These calculated values have been blurred a little, so none is exact.

The approximate DFT-HSE06 number for the transition level below conduction band (0/-1) of a Ge–Mg defect pair (Ge_Si–Mg_Si) in α-quartz SiO2 is 5.52 eV.
The transition level below conduction band (-1/-2) obtained with approximate DFT-HSE06 for a Si–vacancy defect pair (Si_In–V_In) in CuAu-I ordered InGaAs2 (ordered mixed crystal) is -0.09 eV.
Note that the approximate DFT-HSE06 transition level below conduction band (+1/0) for a C–Cr defect pair (C_Si–Cr_i) in Si-I is about 1.02 eV.
In the approximate DFT-HSE06 description of Hf incorporated on the Ge sublattice (Hf_Ge) in hexagonal GeO2, the transition level below conduction band (+1/0) is about 4.81 eV.
Question: For a Si–vacancy defect pair (Si_Hf–V_Hf) in tetragonal HfSiO4 (I41/amd) (remark: Si_Hf–v_Hf(-4) may not be converged), what is the transition level below conduction band (-2/-4) in approximate DFT-HSE06? Answer: 5.42 eV.
Next is F on O's site next to Ta on Hf's site in HfZrO4 (Pc, an ordered alloy), where approximate DFT-HSE06 puts the transition level below conduction band (+1/-2) at 0.55 eV.
Q: What is the approximate DFT-HSE06 transition level below conduction band (0/-1) for an Al–vacancy defect pair (Al_Zn–V_Zn) in zinc-blende ZnSe (F-43m)? A: 2.1 eV.
System: a S–H defect pair (S_As–H_i) in CuAu-I ordered InGaAs2 (P-4m2, ordered mixed crystal); functional: approximate DFT-HSE06; transition level below conduction band (+2/0): about 0.87 eV.
Note that the approximate DFT-HSE06 transition level below conduction band (+2/0) for an Al–H defect pair (Al_Zn–H_i) in zinc-blende ZnTe is about 1.80 eV.
Method: approximate DFT-HSE06; property: transition level below conduction band (0/-2); structure: Si vacancy in α-quartz SiO2 (P3221) (remark: the host may rearrange around v_Si(-2)); value: 3.5 eV.
What does approximate DFT-HSE06 give for the transition level below conduction band (0/-2) of an O–O defect pair (O_i–O_i) in baddeleyite (ZrO2) (remark: O_i–O_i(0) is lower with its parts further apart)? about 3.2 eV.
Approximate DFT-HSE06 puts the transition level below conduction band (-1/-2) for a Mg–vacancy defect pair (Mg_Ga–V_P) in 3C-GaP at 0.81 eV.
The transition level below conduction band (-1/-2) obtained with approximate DFT-HSE06 for an O–vacancy defect pair (O_P–V_P) in zinc-blende GaP (F-43m) (remark: O_P–v_P(-1) can rearrange into a lower defect; the host may rearrange around O_P–v_P(-1); O_P–v_P(-2) can rearrange into a lower defect; O_P–v_P can rearrange into a lower defect) is -0.04 eV.
Approximate DFT-HSE06 puts the transition level below conduction band (-2/-3) for Sc on Hf's site next to Ti on Hf's site in HfO2 (Pca21) at 0.66 eV.
Based on approximate DFT-HSE06, the transition level below conduction band (+1/-1) for a Ga–Ge defect pair (Ga_Al–Ge_Al) in wurtzite AlN (P63mc) is estimated at 0.8 eV.
This section concerns Mg on Hf's site next to Ta on Hf's site in HfZrO4 (Pc, an ordered alloy) (remark: the host may rearrange around Mg_Hf–Ta_Hf(+2); the host may rearrange around Mg_Hf–Ta_Hf(+1)), whose transition level below conduction band (+2/+1) in approximate DFT-HSE06 is 4.65 eV.
Here the transition level below conduction band (+4/+2) for a Si–C defect pair (Si_C–C_i) in 4H-SiC (P63mc) (remark: Si_C–C_i(+4) has rearranged away from the named sites; Si_C–C_i(+4) may not be converged; Si_C–C_i(+2) has rearranged away from the named sites) is given by approximate DFT-HSE06 as 2.01 eV.
For a P–P defect pair (P_S–P_S) in 2H-MoS2 (P63/mmc) (remark: P_S–P_S(-1) has its parts in two layers; P_S–P_S(-2) has its parts in two layers), the transition level below conduction band (-1/-2) expected from approximate DFT-HSE06 is about 1.09 eV.
